Rough figures, taken from calculations and perturbed at random

crystal	space group	system	functional	E_bind (> 0 is attractive) for n-type limit, EF = Ec [eV]
rutile GeO2	P42/mnm	Ga on Ge's site next to Si on Ge's site	approximate HSE06 hybrid DFT	-0.11